These notes report only estimates from a machine-learned model of what the named methods would give, not calculations or measurements. Some random noise has been added.

Result for an interface holding boron at 1/3 monolayer coverage between Al3Sc(111) and FeB-type HfSi(210) (remark: this method has passed no lab check, and failed one on pairs that react), surrogate r²SCAN+rVV10 level, relaxed adhesion energy (work per area to split the interface, minimized over which surface keeps the impurity): 2.41 J m⁻².
Within surrogate HSE06, the binding energy (positive if they attract) (between neutral defects) for the Nb–Se complex (Nb_{i}–Se_{O}) in monoclinic zirconia comes to 0.3 eV.
The surrogate HSE06 value of the binding energy (positive if they attract) (between neutral defects) for Fe on Si's site next to Ni on Si's site in zinc-blende SiGe (F-43m, an ordered alloy) is 0.3 eV.
With surrogate r²SCAN+rVV10, the relaxed separation energy per unit area for Au(111)/rutile-type RuO2(100) with zirconium at an areal density of 10.3 nm^-2 between film and substrate (remark: this method has passed no lab check, and failed one on pairs that react) is 1.7 J m⁻².
In the surrogate r²SCAN description of niobium at an interstitial site at the Re/Si(110) interface (remark: an idealized interface), the best-site segregation energy is -2.59 eV.
Based on surrogate r²SCAN, the segregation energy (best interface site versus semiconductor bulk, negative values favour pile-up) for zinc substituting for Si at the interface of HfN on Si(111) (remark: an idealized interface) is estimated at -1.0 eV.
For the dopant segregation energy of the bismuth-on-Si substitution at an interface site in the Sc3RuC4 (relaxed from COD 4302610)/Si(110) stack (remark: an idealized interface), surrogate r²SCAN yields -1.71 eV.
Method: surrogate HSE06; property: binding energy E_b (positive means attraction) for neutral defects; structure: Bi on Si's site next to interstitial Pt in Si2N2O (Cmc21); value: about 1.7 eV.
Entry for α-MoB-type MoB(112) covered first with 13.0 atoms/nm² of hydrogen and then with AgMg(110) (remark: this method has passed no lab check, and failed one on pairs that react): surrogate r²SCAN+rVV10 relaxed adhesion energy (work per area to split the interface, minimized over which surface keeps the impurity) = 1.6 J m⁻².
